Machine-learning estimates for real and hypothetical materials (not calculations):

Calculations on non-crystalline W<sub>14.6</sub>Nb<sub>7.9</sub>Y<sub>5.6</sub>O<sub>71.9</sub> with ML-r²SCAN with HSE06's shift (remark: a learned potential made the glass; this method failed a lab check) yield a predicted Tauc gap of 4.21 eV.
With ML-DFT-r2SCAN, we obtain for non-crystalline Al<sub>29</sub>Zr<sub>15.6</sub>O<sub>16.6</sub>N<sub>38.8</sub> (remark: a learned potential made the glass) a static dielectric constant of 16.9.
With ML-r²SCAN+rVV10, we obtain for non-crystalline Hf<sub>27.4</sub>Si<sub>4</sub>Ta<sub>1.7</sub>O<sub>66.9</sub> (remark: a learned potential made the glass) a formation energy of -3.59 eV/atom.
With ML-r²SCAN+rVV10 with HSE06 band edges, we obtain for HgF<sub>2</sub>(110) (Fm-3m) grown on MgSc<sub>2</sub>S<sub>4</sub>(100) (Fd-3m) a valence offset (film less substrate) of -1.92 eV.
With ML-r²SCAN+rVV10, we obtain for the Ta<sub>2</sub>B(101) (I4/mcm)/NiMnSb(110) (F-43m) interface (remark: this method failed a lab check) a work of separation of 3.49 J/m².
Calculations on hexagonal SrNi<sub>2</sub>SbAs<sub>2</sub> (P6<sub>3</sub>/mmc) with ML-DFT-r2SCAN yield an energy of formation of -0.58 eV/atom.
Calculations on a Te interstitial in orthorhombic MgHg<sub>2</sub>Te<sub>3</sub> (Imm2) with an ML model of the study of a defect (r²SCAN+rVV10, against HSE06's band edges) (remark: further charges may be stable) yield a defect's formation energy in mid-gap, under the growth that favours it of 1.54 eV.
Calculations on monoclinic KZr<sub>10</sub>Ge<sub>10</sub>H<sub>13</sub>O<sub>4</sub> (P2<sub>1</sub>/c) with ML-r²SCAN+rVV10 yield a predicted band gap of 0.00 eV.
With ML-r²SCAN+rVV10, we obtain for a (0001) slab of rhombohedral SrGe<sub>5</sub>As<sub>4</sub>S<sub>12</sub> (R3) an ionization energy of 5.72 eV.
With ML-r²SCAN+rVV10, we obtain for the (10-13) surface of Gd3NiAlS7 (P63) a surface energy of 0.94 J/m2.
Calculations on Pbcn MgTe2O5(110) on Fd-3m LaRu2(110) with ML-r²SCAN+rVV10 (remark: this method failed a lab check) yield a work of separation of 3.15 J/m².
Calculations on non-crystalline Si<sub>14.9</sub>Al<sub>13.9</sub>P<sub>5.9</sub>O<sub>65.3</sub> with ML-DFT-r2SCAN (remark: a learned potential made the glass) yield a static dielectric constant of 4.81.
With ML-DD-RSH-CAM, we obtain for a substitutional Ce impurity at the Ta site in monoclinic LaTaO<sub>4</sub> (P2/c) (remark: further charges may be stable) a transition level above valence band (+1/0) of 1.64 eV.
With ML-r²SCAN+rVV10, we obtain for the ZrTe<sub>2</sub>–ML α-In<sub>2</sub>Se<sub>3</sub> (octahedral In down) interface a unrelaxed work of separation of 0.28 J/m².
Calculations on a-ZrGe (atomic ratio Zr:Ge = 77:23, ρ = 2.982 g/cm³) with ML-r²SCAN+rVV10 (remark: a learned potential made the glass) yield a Young's modulus of 131 GPa.
Calculations on orthorhombic LiBN (Immm) with ML-r²SCAN+rVV10 yield a shear modulus of 66 GPa.
With ML-DFT-r2SCAN, we obtain for cubic La<sub>4</sub>Zr<sub>6</sub>Ti<sub>3</sub>Pt<sub>2</sub> (Pn-3) a bulk modulus of 75 GPa.
Calculations on a substitutional F impurity at the O site in orthorhombic V<sub>2</sub>O<sub>5</sub> (Pnma) with ML-r²SCAN+rVV10 with HSE06 band edges (remark: further charges may be stable) yield a transition level above valence band (+1/0) of 2.57 eV.
With ML-DFT-r2SCAN, we obtain for SrLaNi2Ru4 (R32) a predicted band gap of 0.00 eV.
Calculations on a neutral Ba vacancy in orthorhombic Ba<sub>3</sub>Pt<sub>3</sub>Zn<sub>8</sub> (Immm) (Ba-rich) with ML-DFT-r2SCAN yield a defect formation energy of 2.34 eV.
Calculations on non-crystalline GeAsTeS (atomic ratio Ge:As:Te:S = 14:20:24:42) with ML-r²SCAN with HSE06's shift (remark: a learned potential made the glass; this method failed a lab check) yield a predicted Tauc gap of 1.22 eV.
With ML-DFT-r2SCAN, we obtain for a (001) slab of monoclinic HfGe<sub>2</sub>O<sub>6</sub> (C2/c) a surface energy of 1.04 J/m2.
Calculations on TeS3Cl18F6 (I41/amd) with ML-DFT-r2SCAN yield an electronic permittivity by r2SCAN of 3.18.
Calculations on non-crystalline Si<sub>20.9</sub>La<sub>18.5</sub>O<sub>42.4</sub>N<sub>18.2</sub> with ML-DFT-r2SCAN (remark: a learned potential made the glass) yield a static dielectric constant of 16.2.
With ML-r²SCAN with HSE06 band edges, we obtain for the interface between ZrIr<sub>3</sub> and 3C-SiC(110) (remark: this method failed a lab check) an electron barrier of 0.65 eV.
Calculations on Dy3InSe6 (Pnnm) with ML-DFT-r2SCAN yield an energy of formation of -1.81 eV/atom.
Calculations on a neutral Ca vacancy in orthorhombic Ca<sub>3</sub>TaAs<sub>3</sub>O (Pnma) (Ca-rich) with ML-DFT-r2SCAN yield a defect formation energy of 5.38 eV.
With ML-DFT-r2SCAN, we obtain for a (011) slab of orthorhombic ZrTi<sub>3</sub>O<sub>8</sub> (C222) an ionization energy of 7.25 eV.
With ML-r²SCAN+U, we obtain for a neutral O vacancy (V_O) in MgMoP₂O₇ (C2, no. 5) (under oxygen-rich conditions) a defect formation energy of 4.59 eV.
With ML-DFT-r2SCAN, we obtain for orthorhombic Cd<sub>6</sub>Ga<sub>5</sub>Bi (Cmmm) a plasma frequency of 7.66 eV.
Calculations on the Zr<sub>3</sub>Al<sub>3</sub>C<sub>5</sub>(0001) (P6<sub>3</sub>/mmc)/GaN(10-10) (P6<sub>3</sub>mc) interface with ML-r²SCAN+rVV10 (remark: this method failed a lab check) yield a work of separation of 2.56 J/m².
With ML-DFT-r2SCAN, we obtain for the amorphous ZrO<sub>2</sub>/largely disordered AlW interface, with 7 interfacial O atoms per nm² (remark: a learned potential made the glass) a unrelaxed work of separation of 3.21 J/m².